Estimates for ideal, clean interfaces

formula, functional, remark, result
film of hexagonal NiAs(10-11) on orthorhombic Ru2Si(001), estimated r²SCAN+rVV10, -, interface separation energy 2.99 J/m2
film of orthorhombic Ti6Ge5(010) on cubic antiperovskite Na3OCl(110), estimated r²SCAN+rVV10, this method failed a lab check: work of separation, interface separation energy 1.8 J/m2
film of cubic GaAs(110) on rhombohedral TlBiTe2(01-12), estimated r²SCAN+rVV10, -, interface separation energy 0.55 J/m2
Tl(0001)/FeSi-type RhSi(110), estimated r²SCAN+rVV10, "this method has passed no lab check, and failed one on pairs that react", work of interfacial separation per unit area 1.39 J/m2
film of cubic NbO(100) on tetragonal BaCu2O2(001), estimated r²SCAN+rVV10, this method failed a lab check: work of separation, interface separation energy 1.96 J/m2
film of tetragonal Nb3Si2(100) on hexagonal Ho(10-10), estimated r²SCAN+rVV10, -, interface separation energy 3.36 J/m2
P3121 GeO2(10-10) on R-3m SnSb2Te4(0001), estimated r²SCAN+rVV10, -, interface separation energy 0.59 J/m2
film of hexagonal MnTe(10-10) on cubic SrSe(100), estimated r²SCAN+rVV10, -, interface separation energy 0.28 J/m2